Estimates, from a fitted model

# ML-estimated static dielectric constant; ML-estimated highest phonon frequency [cm-1]; ML-estimated Young's modulus [GPa]
Ba2SmSbS6 is 23.3 374 62
Sr0.04Ba1.96HoNbCe0.018O6.04 is 39.8 807 207
Sr4YB3O10 is 10.5 1329 100
Gd3DyMg4O10 is 18.1 677 208
Zn2Si is 20.3 263 125
K4Cd3F10 is 9.7 430 54
Sr2FeGaO5 is 15.1 722 149
SrInF5 is 10.2 521 75
Dy2LuFe2ClO7 is 17.3 720 142
Na0.1TaLi2.9B0.076O4.115 (C2/c) is 15.7 877 144
TaTlB2S6 (Pna21) is 17.2 906 40.3
CaLi2Nb2O7 is 41.1 850 164
Ba2Sc2Ga4O11 is 14.4 795 149
Ba0.37Sr0.63TiO3 is 639 660 229
K0.9Ag0.1AlSiO4 is 6.2 1090 82
CaGe2(BiO4)2 is 22.4 848 90
KP3 is 8.9 605 22.3
Ba3Y6V2O17 is 17.6 797 141
PtS0.4Se1.6 is 20.1 295 75
Ba1.3Sr0.7HoNbCe0.018O6.04 is 36.2 813 187
HfZnH6S6 is 7.6 2298 30.1
SmGaO3 is 19.6 684 232
SiPOCl7 is 3.68 1060 12.5
elemental fluorine is 2.82 1108 8.9
CaNa2Ta2O7 (Cmcm) is 37.5 873 169
MnSi2(BO4)2 is 6.5 1210 197
Mg4NdB3O10 (Cm) is 9.6 1331 156
DySiPO6 is 9.2 1177 185
Nd3Sb5Se12 is 43.5 213 50.0
CaHo2NiO5 is 19.6 761 192
GdY4ScO9 is 14.4 650 183
FeGePO6 is 9.5 1154 132